Estimates for ideal, clean interfaces

crystal	theory	remark	interface separation energy [J m-2]
orthorhombic Bi$_{2}$TeO$_{6}$ (010) on top of tetragonal Si$_{3}$Ge (112) [diamond structure (110)]	surrogate r2SCAN+rVV10	-	2.9
rhombohedral LaCuO$_{3}$ (01$\bar{1}$2) on top of orthorhombic InS (100)	surrogate r2SCAN+rVV10	this method failed a lab check: work of separation	1.25
rhombohedral Sb$_{2}$Te$_{3}$ (0001) on top of cubic AlSb (111)A	surrogate r2SCAN+rVV10	-	0.55
tetragonal In (110) on top of monoclinic GdNbO$_{4}$ (010)	surrogate r2SCAN+rVV10	this method failed a lab check: work of separation	0.38